Machine-learning estimates, not calculations

compound	space group	system	functional	result
SiC	P63mc	vacancy-assisted O on C sites (with V_C) [+1], 4H	estimated r2SCAN	energy barrier for diffusion (excluding formation) 4.11 eV
AlAs	F-43m	Mo migration by the interstitial mechanism, zinc-blende, charge +2	surrogate HSE06	migration barrier 1.59 eV
Si	Fd-3m	+2 state of Ti on interstitial sites, diamond-cubic	estimated r2SCAN	energy barrier for diffusion (excluding formation) 1.48 eV
fcc Rh	-	interstitially diffusing He	ML-estimated r2SCAN	migration barrier 0.37 eV
TiN	-	Pt(N) diffusing via V(N), rock-salt	surrogate r2SCAN	migration barrier 3.62 eV
garnet Y3Al5O12	-	-2 state of S in interstitial configuration	ML-r2SCAN	diffusion barrier 1.15 eV
β-Si3N4	-	mobile interstitial Au [0]	surrogate HSE06	long-range migration barrier 0.24 eV
ZrO2	-	Hf interstitial in the +2 charge state, tetragonal	surrogate HSE06	activation energy for migration 2.3 eV
CaF2	-	interstitial Zr atoms with charge +2, fluorite-type	ML-r2SCAN	rate-limiting migration barrier 2.24 eV
InGaZnO4	P2/m	interstitially diffusing Si, q = 0, ordered crystalline	ML-r2SCAN	long-range migration barrier 0.84 eV
α-Al2O3	-	Br on interstitial sites carrying total charge +3	ML-estimated r2SCAN	migration enthalpy 2.71 eV
LiTaO3	R3c	Re migration by the interstitial mechanism, rhombohedral, charge +1	ML-predicted r2SCAN	migration energy 2.08 eV
AlN	-	Cr interstitial in charge state +2, wurtzite	ML-predicted HSE06	long-range migration barrier 2.43 eV
WS2	-	+1 state of Li atom at an interstitial site, bulk 2H	estimated r2SCAN	migration barrier 0.58 eV
HfO2	P21/c	Ru on interstitial sites in charge state +3, monoclinic	ML-predicted r2SCAN	hopping barrier for long-range diffusion 3.43 eV
YOF	-	B interstitial in charge state +1, rhombohedral	ML-predicted r2SCAN	long-range migration barrier 1.09 eV
ZnSe	F-43m	Ru migration by the interstitial mechanism, zinc-blende, charge 0	estimated r2SCAN	migration barrier 0.83 eV
bixbyite In2O3	-	Br_O–V_O complex with charge +3	estimated r2SCAN	migration barrier 1.98 eV
GaN	-	Cl on the N site paired with a N vacancy in the +1 charge state, wurtzite	ML-HSE06	migration barrier 4.37 eV
GaP	-	Pd_i in charge state +2, zinc-blende	estimated r2SCAN	activation energy for migration 0.93 eV
ZnTe	-	0 state of Zr on the Zn site paired with a Zn vacancy, zinc-blende	surrogate r2SCAN	diffusion barrier 1.46 eV
rock-salt MgO	-	Sc on interstitial sites with charge +3	estimated HSE06	migration barrier 2.3 eV
La2O3	-	Te_O–V_O complex [-2], hexagonal	ML-predicted r2SCAN	migration barrier 3.21 eV
α-quartz SiO2	-	Ga interstitial, q = +1	surrogate r2SCAN	long-range migration barrier 0.39 eV